Surrogate-model predictions

Ti(0001) on MoC(10−11) (tungsten carbide structure) was studied in ML-estimated r2SCAN+rVV10 (remark: this method has passed no lab check, and failed one on pairs that react), where its work of separation (WoS) equals 4.94 J/m².
Within ML-estimated r2SCAN+rVV10, a rhombohedral PdCoO2(01-15)/cubic Yb(100) stack is found to have a work of interfacial separation of 3.24 J/m².
an α-Bi2Ti4O11(100)/tetragonal LiOH(001) stack was studied in ML-estimated r2SCAN+rVV10, where its work of interfacial separation equals 0.23 J/m².
R-3 CaMgC2O6(10-11) on P3121 GeO2(10-10) was studied in ML-estimated r2SCAN+rVV10, where its work of interfacial separation equals 1.52 J/m².
Within ML-estimated r2SCAN+rVV10, a MoSi2-type TaNi2(110)/orthorhombic KCuO2(010) stack (remark: this method failed a lab check: work of separation) is found to have a work of interfacial separation of 0.33 J/m².
Within ML-estimated r2SCAN+rVV10, I4/mcm Cr5B3(101) on P63/mmc Hf(10-11) is found to have a work of interfacial separation of 5.23 J/m².
Fm-3m CaSe(100) on F-43m BeTe(100) was studied in ML-estimated r2SCAN+rVV10, where its work of interfacial separation equals 0.84 J/m².
a cubic LaRu2(100)/hexagonal NiSb(10-10) stack was studied in ML-estimated r2SCAN+rVV10, where its work of interfacial separation equals 2.61 J/m².
a cubic SrTl(110)/fcc Cu(100) stack was studied in ML-estimated r2SCAN+rVV10, where its work of interfacial separation equals 2.02 J/m².
Within ML-estimated r2SCAN+rVV10, a bcc Li(111)/hexagonal Sm(0001) stack is found to have a work of interfacial separation of 1.33 J/m².
a tetragonal NiF2(100)/rhombohedral NaRhO2(10-14) stack was studied in ML-estimated r2SCAN+rVV10, where its work of interfacial separation equals 0.97 J/m².
P63/mmc ScAl3C3(0001) on Pn-3m Cu2O(111) was studied in ML-estimated r2SCAN+rVV10, where its work of interfacial separation equals 1.9 J/m².